Compound & Space group & System & Method & Remark & E$_{form}$ (E$_{F}$ at midgap) [eV] \\
\hline
RbNdP$_{4}$O$_{12}$ & C2/c, no. 15 & N at the O position (N$_{O}$), in the growth limit that most favours this defect & ML-r2SCAN with HSE06 band edges & further charges may be stable & 0.8 \\
C10H22O2 & P21/c & interstitial Li, in the growth that favours it most & ML-r2SCAN with HSE06 band edges & further charges may be stable & 1.3 \\
Tl$_{4}$ThSe$_{4}$ & P2$_{1}$/m, no. 11 & N at the Se position (N$_{Se}$), in the growth limit that most favours this defect & ML-r2SCAN+rVV10 with HSE06 band edges & further charges may be stable & 1.9 \\
Ca$_{2}$HfO$_{4}$ & Pbam, no. 55 & C at an interstitial site (C$_{i}$), in the growth limit that most favours this defect & ML-r2SCAN with HSE06 band edges & further charges may be stable & 4.6 \\
ordered Hf$_{0.75}$Zr$_{0.25}$O$_{2}$ & P$\bar{1}$, no. 2 & vanadium at the Hf position, in the growth limit that most favours this defect & ML-r2SCAN with HSE06 band edges & further charges may be stable & 1.1 \\
CaZrV$_{2}$O$_{8}$ & I$\bar{4}$m2, no. 119 & Mo at the vanadium position (Mo$_{V}$), in the growth limit that most favours this defect & ML-r2SCAN with HSE06 band edges & further charges may be stable & -1.0 \\
Cs2Mo4O13 & P63 & interstitial Cs, in the growth that favours it most & ML-r2SCAN with HSE06 band edges & further charges may be stable & 0.0 \\
BaSb2O6 & P-31m & Ni on Sb's site, in the growth that favours it most & ML-r2SCAN with HSE06 band edges & further charges may be stable & 3.3 \\
ZnIn$_{2}$SnP$_{4}$ & I$\bar{4}$2m, no. 121 & Mg at the In position (Mg$_{In}$), in the growth limit that most favours this defect & ML-r2SCAN with HSE06 band edges & further charges may be stable & 0.4 \\
Sc2S3 & P-1 & Pd on Sc's site, in the growth that favours it most & ML-r2SCAN with HSE06 band edges & further charges may be stable & 1.1 \\
NaTa$_{2}$AgSe$_{6}$ & Cmcm, no. 63 & Ta-on-Ag antisite (Ta$_{Ag}$), in the growth limit that most favours this defect & ML-r2SCAN with HSE06 band edges & further charges may be stable & 1.6 \\
GaN & P6$_{3}$mc, no. 186 & Sn at the Ga position (Sn$_{Ga}$), in the growth limit that most favours this defect & ML-r2SCAN with HSE06 band edges & further charges may be stable & 1.3 \\